Estimates, from a fitted model

# ML-estimated hardness H [GPa]
Na3Ga3H14Ni is 1.43
Bi2.9Sn0.1Pb is 0.63
Pt0.73Rh0.27 is 0.81
In2CoO4 is 8.3
Ga6P is 3.59
V12Se is 5.4
GaAsTe is 2.38
Sr2C3 is 3.69
Zr0.18Nb0.82B is 22.6
ScMn2Si2 is 6.8
LaGaAs2 is 4.85
ErPt2Cu2 is 4.16
Nb4CrGe3 is 8.4
PrSi2Rh3 is 9.4
BaK2Ge4 is 1.99
Dy4Ag3Sn20 (space group Pm-3n) is 1.72